compound & space group & system & functional & work function [eV] \\
\hline
monoclinic Sn$_4$As$_3$Se & No. 12 & (20$\bar{1}$) surface & ML-r²SCAN+rVV10 & 4.46 \\
HfZrCu & P4/mmm & (103) surface & ML-r2SCAN meta-GGA & 3.93 \\
Heusler AlCu$_2$Sc & - & (111) surface & ML-r2SCAN meta-GGA & 3.16 \\
tetragonal U$_3$Ge$_6$TeSe$_9$ & No. 86 & (001) surface & ML-r2SCAN meta-GGA & 4.80 \\
rhombohedral Zr$_2$Ta$_3$FeSi$_2$Ir & No. 166 & (10$\bar{1}$4) surface & ML-r2SCAN meta-GGA & 3.88 \\
hexagonal Y$_2$CaSi$_6$ & No. 191 & (11$\bar{2}$4) surface & ML-r2SCAN meta-GGA & 3.88 \\
Ba3Pd4Cd7 & C2/m & (001) surface & ML-r2SCAN meta-GGA & 3.06 \\
orthorhombic Nb$_5$Ge$_4$ & No. 62 & (211) surface & ML-DFT (PBEsol) & 4.36 \\